Values estimated by a neural network (not first-principles results)

At the ML-HSE06 level, a substitutional magnesium impurity at the lanthanum site (Mg_La) in LaCaNS (R3m, #160) (remark: further charges may be stable) shows a (0/−) charge transition level above the VBM of 0.39 eV.

At the ML-r2SCAN+rVV10 with HSE06 band edges level, Sb on Te's site in InSiTe3 (C2/m) (remark: further charges may be stable) shows a (0/−) charge transition level above the VBM of 0.43 eV.

According to ML-r2SCAN with HSE06 band edges, a substitutional nitrogen impurity at the selenium site (N_Se) in wurtzite-stannite CdCu2SiSe4 (remark: further charges may be stable) has a (0/−) charge transition level above the VBM of 0.35 eV.

According to ML-HSE06, a vacant silver site (Va_Ag) in AgInSe2 (AISe) (I-42d, #122) (remark: further charges may be stable) has a (0/−) charge transition level above the VBM of 0.04 eV.

At the ML-r2SCAN+rVV10 with HSE06 band edges level, a substitutional nitrogen impurity at the selenium site (N_Se) in Sn3K4Se8 (Ccce, #68) (remark: further charges may be stable) shows a (0/−) charge transition level above the VBM of 1.18 eV.

At the ML-HSE06 level, a substitutional silicon impurity at the phosphorus site (Si_P) in NaP (sodium monophosphide) (P212121, #19) (remark: further charges may be stable) shows a (0/−) charge transition level above the VBM of 0.66 eV.

At the ML-r2SCAN with HSE06 band edges level, the zinc self-interstitial (Zn_i) in Zn2Cs3H7 (P3m1, #156) (remark: further charges may be stable) shows a (0/−) charge transition level above the VBM of 3.72 eV.

At the ML-DD-RSH-CAM level, a vacant fluorine site (Va_F) in PaFr3F8 (P3, #143) (remark: further charges may be stable) shows a (0/−) charge transition level above the VBM of 8.79 eV.

At the ML-HSE06 level, a substitutional carbon impurity at the silicon site (C_Si) in ordered Ge0.5Si0.5 (P63mc, #186) (remark: further charges may be stable) shows a (0/−) charge transition level above the VBM of 1.00 eV.

At the ML-HSE06 level, the oxygen self-interstitial (O_i) in ZnSr2O3 (Cmc21, #36) (remark: further charges may be stable) shows a (0/−) charge transition level above the VBM of 1.97 eV.

According to ML-r2SCAN with HSE06 band edges, a substitutional phosphorus impurity at the oxygen site (P_O) in Ga2O3 (gallium sesquioxide) (C2/m, #12) (remark: further charges may be stable) has a (0/−) charge transition level above the VBM of 3.39 eV.

According to ML-r2SCAN+rVV10 with HSE06 band edges, a vacant selenium site (Va_Se) in Ag3AsWSeS5 (C2/c, #15) (remark: further charges may be stable) has a (0/−) charge transition level above the VBM of 1.51 eV.